# Output of a DFT surrogate for possibly hypothetical materials (not simulated directly)

Crystal; Symmetry; Method; High-frequency dielectric constant ε∞ (r2SCAN)
Rb4B9S9; P-1, No. 2; ML-r²SCAN; 3.3